Estimates for ideal, clean interfaces

NiAs(10-11)/CoPt(101) interface by ML-r²SCAN+rVV10 => work of separation 2.91 J/m²